Estimates, from a fitted model

Columns: ML-estimated ionization energy [electron volts]; ML-estimated band gap [electron volts]
Zn₁.₂₃Sn₀.₇₇N₂ (P6₃mc): 5.6 1.53
Sr₆Sb₆Te₁₇: 5.1 0.57
BaCaSeF: 3.9 2.83
Co0.84Ni0.16O: 5.0 3.12
Si₂Se₃: 6.0 2.47
Na₂CsP: 2.0 1.03
Sb₀.₁As₁.₉Se₃: 5.6 1.79
Ba₀.₉₈La₀.₀₂SnO₃: 6.6 3.40
Ba₀.₉₉Ca₀.₀₁SnO₃: 6.7 3.19
ZrS₀.₁Se₁.₉: 6.2 1.11
ScRbCl₄: 7.7 4.93
GeCl2 (Pnma): 7.2 4.11
SrTi₀.₉₆Nb₀.₀₄O₃: 7.0 3.17
NaSr2Ta3ReN9: 3.6 1.26
indium(III) chloride (InCl₃): 9.0 5.10
PtSrO₃: 6.0 1.76